All values below are estimates from a machine-learned model of what the named method would give, not calculations or measurements. Some random noise has been added.

At the surrogate HSE06 level, the E_b for neutral defects (energy cost of separating the pair) for the Bi-Na pair (Bi_Si–Na_i) in Si is 0.2 eV.
The surrogate HSE06 number for the total neutral-cluster binding energy of a vacancy with two P and two C on neighbouring lattice sites in diamond cubic Si (Fd-3m) is 4.8 eV.
For the binding energy (positive if they attract) (between neutral defects) for a Pt–Mo defect pair (Ptᵢ–Mo(Si)) in diamond cubic Si, the surrogate HSE06 value is 1.6 eV.
Surrogate HSE06 incremental binding energy (separate cluster and interstitial minus the combined complex, all neutral) for the defect in diamond-cubic Ge (Fd-3m) made by adding an interstitial Au atom to a vacancy whose nearest neighbours include one Se: 4.1 eV.
The table lists the surrogate HSE06 binding energy E<sub>b</sub> (neutral pair from neutral constituents, positive = bound) for S on Ge's site next to interstitial Ni in diamond-cubic Ge (Fd-3m) as 1.1 eV.
The table lists the surrogate HSE06 interstitial-to-cluster binding energy for an interstitial Cl atom held at the vacancy-dopant cluster SV in diamond cubic Si (Fd-3m) (remark: all defects neutral) as about 3.61 eV.
As for the dopant-decorated vacancy Zn2SeV in germanium (Ge) (remark: all defects neutral), the cumulative binding energy with surrogate HSE06 comes out at 4.67 eV.
Within surrogate HSE06, the binding energy of the complex (positive if bound) for neutral defects for a defect pair of Co incorporated on the Ge sublattice and Re incorporated on the Ge sublattice in zinc-blende SiGe (#216, alloy in an ordered configuration) comes to about 0.43 eV.
Question: For a defect pair of a substitutional barium atom and the chlorine interstitial in Si, what is the binding energy (positive if they attract) (between neutral defects) in surrogate HSE06? Answer: 1.84 eV.
The surrogate HSE06 result for the interstitial trapping energy of a cluster of two As substituted next to a vacancy in diamond-cubic Ge (Fd-3m) after capturing one Al atom in an interstitial position (remark: all defects neutral) is 5.03 eV.
According to surrogate HSE06, the binding energy E$_b$ (neutral defects, positive means attraction) for substitutional As paired with substitutional La in diamond cubic Si equals about 2.07 eV.
Surrogate HSE06 association energy (neutral pair from neutral constituents, positive means attraction) for Se on Ge's site next to interstitial N in zinc-blende SiGe (F-43m, an ordered alloy): 1.61 eV.
Surrogate HSE06 | an interstitial Ta atom added to a vacancy decorated with one Al on adjacent substitutional sites in Si | interstitial trapping energy (energy before capture minus energy after, neutral charge states throughout) | 2.5 eV
For the Ta_i defect bound to a dopant-vacancy complex of composition Ga2V in diamond-cubic germanium, the surrogate HSE06 trapping energy (energy released when the neutral cluster binds one more neutral interstitial) is 2.69 eV.
